Predictions of a model fitted to DFT for possibly hypothetical materials.

ML-r2SCAN predicts that the orthorhombic ReTi₃O (011) surface [Cmcm] has a specific surface energy of 2.2 J m⁻².
ML-r2SCAN gives the orthorhombic Al₆Zr₅ (110) surface [Pmma] a specific surface energy of 1.7 J m⁻².
ML-r2SCAN gives the monoclinic La₂Sr₂BaS₄O₄ (100) surface [C2/c] a specific surface energy of 0.6 J m⁻².
ML-r²SCAN+rVV10 predicts that the tetragonal Se₂Bi (110) surface [I4/mmm] has a specific surface energy of 0.3 J m⁻².
ML-PBEsol gives the monoclinic Ta₃Se₂S₂ (021) surface [C2/m] a specific surface energy of 0.6 J m⁻².
ML-r²SCAN+rVV10 gives the triclinic Zn₃Hg₈CuSe₁₂ (100) surface [P1] a specific surface energy of 0.4 J m⁻².
ML-r2SCAN predicts that the tetragonal BaBeGe₂As₄ (102) surface [I-4] has a specific surface energy of 0.5 J m⁻².
ML-r2SCAN predicts that the hexagonal PtK (11-21) surface [P-6m2] has a specific surface energy of 0.5 J m⁻².
ML-r²SCAN+rVV10 predicts that the (10-10) surface of MgBe2S3 [R3m] has a specific surface energy of 0.7 J m⁻².
ML-r2SCAN gives the (112) surface of Sr3Os2O7 [I4/mmm] a specific surface energy of 1.2 J m⁻².
ML-r2SCAN gives the tetragonal ZnCdCa₂Se₄ (102) surface [I-42m] a specific surface energy of 0.4 J m⁻².
ML-r2SCAN predicts that the triclinic Ca₄Ir₃Si₄ (001) surface [P-1] has a specific surface energy of 1.1 J m⁻².
ML-r²SCAN+rVV10 gives the trigonal Sc₂MgRb₂Te₅ (01-13) surface [P3m1] a specific surface energy of 0.5 J m⁻².
ML-r²SCAN+rVV10 predicts that the monoclinic ScAcS₂ (112) surface [C2/c] has a specific surface energy of 0.8 J m⁻².
ML-r2SCAN predicts that the triclinic Zr₆MgN (01-4) surface [P-1] has a specific surface energy of 1.6 J m⁻².
ML-r2SCAN gives the tetragonal Ru₇Ga₁₆VTi₈Zr₈ (001) surface [I-4m2] a specific surface energy of 2.0 J m⁻².
ML-r2SCAN gives the orthorhombic MgPdTb (001) surface [Pnma] a specific surface energy of 1.2 J m⁻².
ML-r2SCAN predicts that the triclinic TiY₄C₄ (011) surface [P-1] has a specific surface energy of 1.4 J m⁻².
ML-r²SCAN+rVV10 predicts that the (310) surface of Ti3S5 [P-1] has a specific surface energy of 0.6 J m⁻².
ML-r2SCAN predicts that the (102) surface of Mg2Au [P4/nmm] has a specific surface energy of 0.8 J m⁻².
ML-r2SCAN predicts that the (101) surface of K2Zn [I4/mcm] has a specific surface energy of 0.2 J m⁻².
ML-r2SCAN gives the monoclinic Cr₁₁NiS₁₆ (10-1) surface [C2/m] a specific surface energy of 0.6 J m⁻².
ML-r2SCAN predicts that the (011) surface of Ba3Ag2Zn [Pnma] has a specific surface energy of 0.4 J m⁻².
ML-r²SCAN+rVV10 gives the trigonal K₂Se (01-12) surface [P-3m1] a specific surface energy of 0.3 J m⁻².